Ag3 As4 Mn9 Sb3's ML-estimated incompressibility is 56 GPa.